Compound & Space group & Method & Predicted energy band gap [eV] \\
\hline
Ag4FGa3Ge3O12 & P-43n & ML-HSE06 & 2.9 \\
B2BaLi4N4 & P-1 & ML-HSE06 & 4.1 \\
C7H3NO6U & P212121 & an ML model of an optimally tuned hybrid with spin-orbit coupling & 5.4 \\
TlGa5O8 & C2/m & ML-HSE06 & 4.2 \\
Ag4Ir2O8Pu2Te4Zn5 & P-1 & ML-HSE06 & 0.5 \\
GeSc2Sn & Pmmn & ML-HSE06 & 0.0 \\
MgO4Sr3 & Cmmm & ML-HSE06 & 4.7 \\
C16H12ClNO3 & P-1 & ML-HSE06 & 3.3 \\